Crystal & Method & γ_int [J/m2] \\
\hline
Ti2Pd3/ZnS (001) & ML-r2SCAN & 0.3 \\